# Surrogate-model predictions for materials that may not exist

ML-r2SCAN predicts that Er2O2Te in Pnma has a ρ of 8.73 g/cm^3. ML-r2SCAN predicts that Ba6SrGa2PPd3 in I-4m2 has a maximum plasma energy ħω_p of 1.89 eV. ML-r2SCAN gives Li4IrSn in P4/mmm a Fermi velocity v_F (rms) of 7.56 ×10⁵ m/s. ML-r2SCAN gives Zn14Cd4HgSe18 in Cm (at 300 K) a phonon thermal conductivity parallel to c of 2.33 W/m·K.